F-43m CdS(110) on a Fm-3m SrS(100) substrate | ML-r2SCAN+rVV10 (remark: this method failed a lab check) | work per unit area to separate the interface into two free surfaces: 0.53 J/m^2
FePO4 in P42/mnm | ML-r2SCAN | optical permittivity ε_opt: 3.54
Ti17.3Si16O66.7 glass | an ML model of a learned potential | ρ_mass: 3.00 g cm⁻³
amorphous Ta51Fe42Bi7 oxide | ML-r2SCAN+rVV10 (remark: a learned potential made the glass) | mass density ρ_m: 7.08 g cm⁻³
(NH4)2Nb2As6O18·8H2O in P-1 | ML-r2SCAN+U+rVV10 | formation energy per atom: -1.26 eV per atom
Hg0.1875Mg0.8125Se0.1875Te0.8125/HgxCd1−xTe (x = 0.3125) heterojunction, coherently strained to (001)-oriented CdTe | ML-HSE06 + spin-orbit coupling (remark: this method failed a lab check) | CBM of Hg0.3125Cd0.6875Te relative to Hg0.1875Mg0.8125Se0.1875Te0.8125: -0.66 eV
CuPO4 in C2/m, No. 12, oxygen self-interstitial | ML-r2SCAN+rVV10 with HSE06 band edges (remark: further charges may be stable) | (0/+1) level relative to the valence band maximum: 1.15 eV
Sr4Nb2O9 in P-3c1, No. 165, titanium at the niobium position, at the chemical potential limit most favorable to the defect | ML-r2SCAN with HSE06 band edges (remark: further charges may be stable) | formation energy with the Fermi level at midgap: -0.20 eV
amorphous Mo35Ir38Pt27 | ML-r2SCAN (remark: a learned potential made the glass) | mass density ρ_m: 14.99 g cm⁻³
Ba4OCl6 in P6_3mc, No. 186, interstitial barium diffusion, ion charge: 2, path: the easiest | ML-r2SCAN+rVV10 on a learned potential's paths | diffusion energy barrier: 1.09 eV
TiVZnC in P-3m1, No. 164 | ML-r2SCAN | formation energy per atom: -0.54 eV per atom
CdGeP2 in I-42d, No. 122, vacant phosphorus site | ML-HSE06 (remark: further charges may be stable) | (-1/0) level relative to the valence band maximum: 0.74 eV
Co16SbAs12P3 in C2/c | ML-r2SCAN | compression modulus: 165 GPa
P4/nmm ThOS(001) on a C2/c LaNbO4(010) substrate | ML-r2SCAN+rVV10 (remark: this method failed a lab check) | work per unit area to separate the interface into two free surfaces: 1.02 J/m^2
non-crystalline FeMoWB (atomic ratio Fe:Mo:W:B = 55:15:7:23) | ML-r2SCAN (remark: a learned potential made the glass) | formation energy per atom: 0.09 eV per atom
TaNbBi2S4 in Pmmm | ML-r2SCAN | compression modulus: 75 GPa